These calculated values have been blurred a little, so none is exact

wurtzite GaN in P63mc, F on N's site next to interstitial H
functional: approximate HSE
association energy for F_N⁰ + H_i⁺¹ ⇌ (F_N–H_i)⁺¹ (positive if bound): 1.89 eV

h-boron nitride in P63/mmc, vacancy–C defect pair (V_B–C_N)
functional: approximate HSE
remark: C_N–v_B(+2) can rearrange into a lower defect; C_N–v_B can rearrange into a lower defect; v_B can rearrange into a lower defect
association energy for C_N⁺¹ + V_B⁰ + h⁺ ⇌ (C_N–V_B)⁺² (positive if bound): 7.62 eV

α-Al2O3 in R-3c, Hf on Al's site next to a vacancy of Al
functional: approximate HSE
remark: v_Al can rearrange into a lower defect
association energy for Hf_Al⁺¹ + V_Al⁻³ ⇌ (Hf_Al–V_Al)⁻² (positive if bound): 1.51 eV

4H-silicon carbide in P63mc, vacancy–vacancy defect pair (V_Si–V_Si)
functional: approximate HSE
remark: v_Si–v_Si(-2) can rearrange into a lower defect; v_Si can rearrange into a lower defect
association energy for V_Si⁻¹ + V_Si⁻¹ ⇌ (V_Si–V_Si)⁻² (positive if bound): -0.36 eV